Every entry in this file is a machine-learned estimate of what the listed functional would return, not a calculated or measured result. Some random noise has been added.

For Nb on Al's site next to interstitial Ta in rhombohedral LaAlO3 (R-3c), the estimated hybrid DFT (HSE06) binding energy (positive if they attract) (between neutral defects) is about 1.5 eV.
The estimated hybrid DFT (HSE06) binding energy (positive if they attract) (between neutral defects) for Au on Hf's site next to Cd on Si's site in HfSiO4 (I41/amd) is 1.1 eV.
Entry for a Ru-on-Al substitution neighboring the B interstitial in B3 AlAs: estimated hybrid DFT (HSE06) binding energy (energy released on pairing) for neutral defects = 3.1 eV.
[estimated hybrid DFT (HSE06)] The binding energy for neutral defects (energy released on pairing) for interstitial Pt paired with interstitial W in wurtzite GaN is about 2.99 eV.
The estimated hybrid DFT (HSE06) value of the binding energy Eb (neutral defects, > 0 is attractive) for the bismuth–fluorine complex (Bi_O–F_O) in sinoite (disilicon dinitride oxide) is 2.88 eV.
We consider Ni on Sn's site next to interstitial Ni in rutile SnO2 (P42/mnm), for which the estimated hybrid DFT (HSE06) binding energy (neutral defects, isolated defects minus complex) is 2.9 eV.
